Output of a DFT surrogate for known or invented materials (not simulated directly).

We ran ML-r2SCAN+U on V3(AsO4)4 (P21/c) and found that its effective hole mass for density of states calculations is 10.6 m_0. When Ra2MnF6 (P4_2/mnm, no. 136) is calculated with ML-r2SCAN+U, the effective hole mass for density of states calculations is 15.5 m_0. We ran ML-DFT-r2SCAN on Fr5Al3H15 (P4_2mc, no. 105) and found that its effective hole mass for density of states calculations is 4.0 m_0. We ran ML-r2SCAN+rVV10 on C7H8ClNSbMg (P2_12_12_1, no. 19) and found that its effective hole mass for density of states calculations is 7.4 m_0. When K2ScF4Cl2 (C2/m) is calculated with ML-r2SCAN+U+rVV10, the effective hole mass for density of states calculations is 9.1 m_0. We ran ML-r2SCAN+U on IrAl2SnO6 (R3, no. 146) and found that its effective hole mass for density of states calculations is 8.3 m_0. When Mn4Po5O15 (P-1, no. 2) is calculated with ML-r2SCAN+U, the effective hole mass for density of states calculations is 5.5 m_0. When Ba2NdLaO6 (P21/c) is calculated with ML-DFT-r2SCAN, the effective hole mass for density of states calculations is 6.4 m_0.